# Learned estimates of DFT results

| Compound | Symmetry | Theory | Cohesive energy with spin-orbit coupling [eV/atom] |
|---|---|---|---|
| cubic In4 Sc7 Zn21 | No. 225 | ML-r²SCAN | 2.42 |
| monoclinic Ag2 Al1 Mg2 | No. 15 | ML-r²SCAN | 2.68 |
| cubic Cu1 Mg5 Te8 | No. 216 | ML-r2SCAN+rVV10 | 2.88 |
| cubic Cl1 K2 O6 Y1 | No. 225 | ML-r²SCAN | 4.00 |
| AlS2 | Cmcm | ML-r2SCAN+rVV10 | 4.21 |
| tetragonal Au4 Ca2 Cr1 Ge3 | No. 115 | ML-r²SCAN | 3.79 |
| triclinic As1 Bi2 Ca3 O11 Ta1 | No. 2 | ML-r²SCAN | 5.21 |
| monoclinic K1 O8 Sb2 V1 | No. 15 | ML-r²SCAN | 4.61 |
| tetragonal As2 Cd1 Cu1 | No. 129 | ML-r²SCAN | 2.69 |
| tetragonal Al8 Ge3 Pt9 Ru15 Y3 | No. 139 | ML-r²SCAN | 5.69 |
| orthorhombic Ca1 S3 Sc1 Sr1 | No. 63 | ML-r²SCAN | 4.98 |
| ScZrAuSi | Pmm2 | ML-r²SCAN | 5.25 |
| K2TlBiF6 | R3 | ML-r²SCAN | 3.54 |
| tetragonal Ba1 La1 Pt2 Sn1 | No. 129 | ML-r²SCAN | 4.81 |
| monoclinic Au1 Ni2 Pt8 | No. 12 | ML-r²SCAN | 4.96 |
| Nd2Pd4Sb3Se | P-4m2 | ML-r²SCAN | 4.36 |
| tetragonal Br2 Ca1 F8 | No. 97 | ML-r2SCAN+rVV10 | 2.88 |
| tetragonal Au4 Ca3 P6 Sr6 Y1 | No. 127 | ML-r²SCAN | 3.95 |
| Hf2Ir | Cmcm | ML-r²SCAN | 6.90 |
| triclinic Cd3 Cu1 O9 Sr2 Te1 | No. 1 | ML-r²SCAN | 4.07 |
| orthorhombic Bi1 Dy1 F6 | No. 38 | ML-r²SCAN | 4.84 |
| monoclinic Ca1 Ga1 Ni1 Sr1 | No. 8 | ML-r2SCAN+rVV10 | 3.27 |
| monoclinic Bi2 In1 Pd7 Si2 | No. 12 | ML-r²SCAN | 4.05 |
| monoclinic Ga1 In1 Se3 Ti1 | No. 11 | ML-r2SCAN+rVV10 | 3.83 |
| orthorhombic Ag2 Rb2 S1 Se1 | No. 38 | ML-r²SCAN | 2.89 |
| monoclinic Ag1 Ge5 H4 N2 O6 Re1 | No. 14 | ML-r2SCAN+rVV10 | 4.44 |
| orthorhombic Cs2 Hf1 K2 Te4 | No. 21 | ML-r2SCAN+rVV10 | 3.32 |
| Y5AlFe2Ru2 | P4/mbm | ML-r²SCAN | 4.75 |
| Zr2NbSn | Cmcm | ML-r²SCAN | 5.54 |
| rhombohedral Ag1 Ir1 O2 | No. 166 | ML-r2SCAN+rVV10 | 4.46 |
| orthorhombic Co4 Cr1 Pd1 | No. 47 | ML-r²SCAN | 4.28 |
| tetragonal Ag4 Ba2 Be3 Mg1 | No. 115 | ML-r²SCAN | 2.86 |